Estimates, from a fitted model

Each compound, then its ML-estimated band gap [eV]
Ti4GeAs4Se12 = 0.68
TaNS = 1.5
La3AsS4.85O0.15Br2 = 2.8
Mg4CsP3 = 2.0
AlEr4SbS9 = 2.1
TbPSe = 1.1
HgCsSbS3 = 2.3
K5Sn2Au3O9 = 2.4